Crystal  Space group  System  Theory  Remark  ε(0/−1) − Ev [eV]
SrCN₂  R-3m  Si_N center  ML-HSE06  further charges may be stable  2.61
BaCa(GeO₃)₂  P2₁/m  Oᵢ center  ML-r2SCAN with HSE06 band edges  further charges may be stable  2.69